ML-r2SCAN predicts that Cu$_{2}$PtSe$_{4}$ (Imma) has an interband imaginary permittivity ε″ at 0.75 eV of 25.1.
ML-r²SCAN+rVV10 predicts that AsLa$_{4}$S$_{3}$ (I4/mmm) has an interband imaginary permittivity ε″ at 0.75 eV of 2.18.
ML-r2SCAN predicts that Sr2In4Al3Si (P-4m2) has an interband imaginary permittivity ε″ at 0.75 eV of 24.3.
ML-r2SCAN gives Cu$_{9}$Mg$_{3}$N$_{3}$Pd$_{3}$Y$_{2}$ (C2/m) an interband imaginary permittivity ε″ at 0.75 eV of 41.0.
ML-r2SCAN gives BaPt$_{2}$Zn$_{5}$ (Immm) an interband imaginary permittivity ε″ at 0.75 eV of 46.3.
ML-r2SCAN predicts that SrIrAc4 (Cmcm) has an interband imaginary permittivity ε″ at 0.75 eV of 45.3.
ML-r2SCAN predicts that Hf$_{2}$Si$_{4}$W$_{3}$ (Cmce) has an interband imaginary permittivity ε″ at 0.75 eV of 54.
ML-r2SCAN predicts that AuN2S3Sc6 (#12) has an interband imaginary permittivity ε″ at 0.75 eV of 34.2.
ML-r2SCAN predicts that Ir$_{2}$Si$_{3}$ (Pca2$_{1}$) has an interband imaginary permittivity ε″ at 0.75 eV of 9.3.
ML-r2SCAN predicts that Au$_{2}$Cu$_{9}$Ge (P4/mmm) has an interband imaginary permittivity ε″ at 0.75 eV of 57.
ML-r2SCAN predicts that Mg3In4Ga4 (Immm) has an interband imaginary permittivity ε″ at 0.75 eV of 90.
ML-r2SCAN predicts that Ga$_{3}$LaRh$_{4}$Y$_{2}$ (P$\bar{4}$m2) has an interband imaginary permittivity ε″ at 0.75 eV of 41.9.
ML-r2SCAN predicts that Ni6Ag5S (Immm) has an interband imaginary permittivity ε″ at 0.75 eV of 55.
ML-r2SCAN gives Ca3Ag6Sn5 (Immm) an interband imaginary permittivity ε″ at 0.75 eV of 39.0.
ML-r2SCAN predicts that K2AgSn3 (Cm) has an interband imaginary permittivity ε″ at 0.75 eV of 12.4.
ML-r2SCAN predicts that CuGaZr (P6$_{3}$/mmc) has an interband imaginary permittivity ε″ at 0.75 eV of 22.3.
ML-r²SCAN+rVV10 gives HfNSe (Pmmn) an interband imaginary permittivity ε″ at 0.75 eV of 1.18.
ML-r2SCAN predicts that Sc6MnSb2 (P-62m) has an interband imaginary permittivity ε″ at 0.75 eV of 31.2.
ML-r2SCAN predicts that Mg$_{2}$Si$_{2}$Sn (P4/mmm) has an interband imaginary permittivity ε″ at 0.75 eV of 34.8.
ML-r²SCAN+rVV10 gives IrNiSr$_{2}$ (R3m) an interband imaginary permittivity ε″ at 0.75 eV of 22.3.
ML-r2SCAN predicts that Al$_{4}$C$_{4}$Mg$_{2}$O$_{3}$Sc$_{2}$Th$_{8}$ (P4/mmm) has an interband imaginary permittivity ε″ at 0.75 eV of 28.1.
ML-r2SCAN predicts that Ir$_{2}$MgNi (R3) has an interband imaginary permittivity ε″ at 0.75 eV of 75.
ML-r2SCAN predicts that Li$_{3}$PaS$_{6}$Sc$_{2}$ (C2/m) has an interband imaginary permittivity ε″ at 0.75 eV of 4.51.
ML-r2SCAN predicts that V3Cr2Ga (P4/mmm) has an interband imaginary permittivity ε″ at 0.75 eV of 34.6.
ML-r2SCAN gives ZrTaSi2PS (Pmmm) an interband imaginary permittivity ε″ at 0.75 eV of 19.9.
ML-r2SCAN predicts that Ni$_{2}$Sc$_{2}$Si (Immm) has an interband imaginary permittivity ε″ at 0.75 eV of 35.0.
ML-r2SCAN predicts that AlCaCuSc$_{2}$ (I$\bar{4}$m2) has an interband imaginary permittivity ε″ at 0.75 eV of 43.8.
ML-r²SCAN+rVV10 predicts that BiPdTe$_{3}$ (P2$_{1}$/m) has an interband imaginary permittivity ε″ at 0.75 eV of 47.5.
ML-r2SCAN predicts that Ge$_{2}$Sr$_{3}$Zn$_{2}$ (C2/m) has an interband imaginary permittivity ε″ at 0.75 eV of 16.7.
ML-r2SCAN gives HfN$_{3}$Sc$_{2}$ (Cmmm) an interband imaginary permittivity ε″ at 0.75 eV of 0.83.
ML-r²SCAN+rVV10 predicts that CaMgAs2 (Fmm2) has an interband imaginary permittivity ε″ at 0.75 eV of 5.3.
ML-r2SCAN gives PdNi4Mn12 (Im-3) an interband imaginary permittivity ε″ at 0.75 eV of 38.9.